{"formula": "InAs/Hg0.375Mg0.625Se, strained to GaSb (001)", "xc": "ML-HSE06 with spin–orbit coupling", "remark": "this method failed a lab check", "E_c(second layer) - E_c(first layer) [eV]": 0.47}
{"formula": "Hg0.5Zn0.0625Cd0.4375Se0.4375Te0.5625/Cd0.8125Mg0.1875Te on Zn0.9375Mg0.0625Te(110)", "xc": "ML-HSE06 with spin–orbit coupling", "remark": "this method failed a lab check", "E_c(second layer) - E_c(first layer) [eV]": 1.07}
{"formula": "In0.25Al0.75As0.4375P0.5625/In0.125Al0.5Ga0.375As0.625P0.375 on GaAs(001)", "xc": "ML-HSE06 with spin–orbit coupling", "remark": "this method failed a lab check", "E_c(second layer) - E_c(first layer) [eV]": 0.17}
{"formula": "CdTe/Hg0.6875Mg0.3125Te, strained to Zn0.125Cd0.875Te (001)", "xc": "ML-HSE06 with spin–orbit coupling", "remark": "this method failed a lab check", "E_c(second layer) - E_c(first layer) [eV]": -0.56}
{"formula": "Hg0.25Zn0.75S0.125Te0.875/In0.25Al0.75Sb, strained to InP0.5625Sb0.4375 (110)", "xc": "ML-HSE06 with spin–orbit coupling", "remark": "this method failed a lab check", "E_c(second layer) - E_c(first layer) [eV]": 0.61}
{"formula": "Al0.3125Ga0.6875As/InP, strained to AlAs0.375Sb0.625 (001)", "xc": "ML-HSE06 with spin–orbit coupling", "remark": "this method failed a lab check", "E_c(second layer) - E_c(first layer) [eV]": -0.10}
{"formula": "InAs0.75P0.25/InAs, strained to In0.875Al0.125As (001)", "xc": "ML-HSE06 with spin–orbit coupling", "remark": "this method failed a lab check", "E_c(second layer) - E_c(first layer) [eV]": -0.12}
{"formula": "Ge/Al0.3125Ga0.6875As, strained to Ge0.90625Sn0.09375 (110)", "xc": "ML-HSE06 with spin–orbit coupling", "remark": "this method failed a lab check", "E_c(second layer) - E_c(first layer) [eV]": 0.27}
{"formula": "In0.1875Al0.8125Sb/GaAs0.0625Sb0.9375, strained to GaAs (001)", "xc": "ML-HSE06 with spin–orbit coupling", "remark": "this method failed a lab check", "E_c(second layer) - E_c(first layer) [eV]": 0.29}
{"formula": "Al0.5Ga0.5N/In0.25Al0.75N on GaN(10−10)", "xc": "ML-HSE06 with spin–orbit coupling", "remark": "this method failed a lab check", "E_c(second layer) - E_c(first layer) [eV]": -0.47}
{"formula": "GaAs0.25P0.75/In0.8125Al0.1875P, strained to InP (001)", "xc": "ML-HSE06 with spin–orbit coupling", "remark": "this method failed a lab check", "E_c(second layer) - E_c(first layer) [eV]": 0.17}
{"formula": "In0.25Al0.75P/Ge, strained to GaAs (001)", "xc": "ML-HSE06 with spin–orbit coupling", "remark": "this method failed a lab check", "E_c(second layer) - E_c(first layer) [eV]": 0.13}
{"formula": "In0.5625Ga0.4375As/In0.3125Al0.6875As, strained to GaSb (001)", "xc": "ML-HSE06 with spin–orbit coupling", "remark": "this method failed a lab check", "E_c(second layer) - E_c(first layer) [eV]": 0.80}
{"formula": "GaP0.8125Sb0.1875/Ge, strained to GaAs (001)", "xc": "ML-HSE06 with spin–orbit coupling", "remark": "this method failed a lab check", "E_c(second layer) - E_c(first layer) [eV]": -0.14}
{"formula": "In0.625Ga0.375P/AlP, strained to GaAs (001)", "xc": "ML-HSE06 with spin–orbit coupling", "remark": "this method failed a lab check", "E_c(second layer) - E_c(first layer) [eV]": -0.32}
{"formula": "In0.125Al0.6875Ga0.1875As/In0.0625Al0.625Ga0.3125As, strained to GaAs (001)", "xc": "ML-HSE06 with spin–orbit coupling", "remark": "this method failed a lab check", "E_c(second layer) - E_c(first layer) [eV]": 0.05}
{"formula": "AlSb/Zn0.625Cd0.375S0.0625Se0.625Te0.3125, strained to GaSb (001)", "xc": "ML-HSE06 with spin–orbit coupling", "remark": "this method failed a lab check", "E_c(second layer) - E_c(first layer) [eV]": -0.86}
{"formula": "InAs/Al0.9375In0.0625As0.625Sb0.375, strained to InP (001)", "xc": "ML-HSE06 with spin–orbit coupling", "remark": "this method failed a lab check", "E_c(second layer) - E_c(first layer) [eV]": 1.05}
{"formula": "Al0.25Ga0.75As/In0.0625Ga0.9375As0.4375P0.5625 on GaAs(001)", "xc": "ML-HSE06 with spin–orbit coupling", "remark": "this method failed a lab check", "E_c(second layer) - E_c(first layer) [eV]": 0.05}
{"formula": "Al0.125Ga0.875As0.6875P0.3125/In0.875Ga0.125As, strained to In0.4375Ga0.5625As (110)", "xc": "ML-HSE06 with spin–orbit coupling", "remark": "this method failed a lab check", "E_c(second layer) - E_c(first layer) [eV]": -0.36}
{"formula": "ZnSe/Hg0.125Zn0.875S, strained to Si (001)", "xc": "ML-HSE06 with spin–orbit coupling", "remark": "this method failed a lab check", "E_c(second layer) - E_c(first layer) [eV]": -0.17}
{"formula": "In0.9375Ga0.0625As/Hg0.5625Zn0.4375S, strained to ZnSe (001)", "xc": "ML-HSE06 with spin–orbit coupling", "remark": "this method failed a lab check", "E_c(second layer) - E_c(first layer) [eV]": -0.16}
{"formula": "Zn0.5625Cd0.4375S0.125Se0.875/Al0.6875Ga0.3125As0.5Sb0.5, strained to InAs (001)", "xc": "ML-HSE06 with spin–orbit coupling", "remark": "this method failed a lab check", "E_c(second layer) - E_c(first layer) [eV]": 0.74}
{"formula": "AlSb/AlAs0.375Sb0.625, strained to InAs (110)", "xc": "ML-HSE06 with spin–orbit coupling", "remark": "this method failed a lab check", "E_c(second layer) - E_c(first layer) [eV]": -0.08}
{"formula": "AlAs0.4375Sb0.5625/In0.125Al0.625Ga0.25As0.5Sb0.5, strained to GaAs (001)", "xc": "ML-HSE06 with spin–orbit coupling", "remark": "this method failed a lab check", "E_c(second layer) - E_c(first layer) [eV]": 0.16}
{"formula": "GaAs0.0625Sb0.9375/GaAs0.875Sb0.125, strained to AlAs0.75Sb0.25 (001)", "xc": "ML-HSE06 with spin–orbit coupling", "remark": "this method failed a lab check", "E_c(second layer) - E_c(first layer) [eV]": -0.50}
{"formula": "Si0.90625Ge0.09375/Si0.25Ge0.75, strained to Si0.5Ge0.5 (001)", "xc": "ML-HSE06 with spin–orbit coupling", "remark": "this method failed a lab check", "E_c(second layer) - E_c(first layer) [eV]": 0.52}
{"formula": "In0.625Al0.375As0.9375Sb0.0625/GaAs0.1875Sb0.8125, strained to InP (110)", "xc": "ML-HSE06 with spin–orbit coupling", "remark": "this method failed a lab check", "E_c(second layer) - E_c(first layer) [eV]": 0.34}
{"formula": "In0.0625Al0.9375As0.5625P0.4375/In0.5625Al0.3125Ga0.125As, strained to In0.3125Al0.6875P (110)", "xc": "ML-HSE06 with spin–orbit coupling", "remark": "this method failed a lab check", "E_c(second layer) - E_c(first layer) [eV]": -0.15}
{"formula": "In0.6875Ga0.3125As0.5P0.5/In0.625Al0.375P, strained to InP (001)", "xc": "ML-HSE06 with spin–orbit coupling", "remark": "this method failed a lab check", "E_c(second layer) - E_c(first layer) [eV]": 0.66}
{"formula": "ZnS0.6875Te0.3125/In0.25Al0.75P, strained to InP (110)", "xc": "ML-HSE06 with spin–orbit coupling", "remark": "this method failed a lab check", "E_c(second layer) - E_c(first layer) [eV]": 0.19}
{"formula": "In0.3125Ga0.6875As0.25Sb0.75/In0.75Ga0.25As0.8125Sb0.1875, strained to GaSb (001)", "xc": "ML-HSE06 with spin–orbit coupling", "remark": "this method failed a lab check", "E_c(second layer) - E_c(first layer) [eV]": -0.47}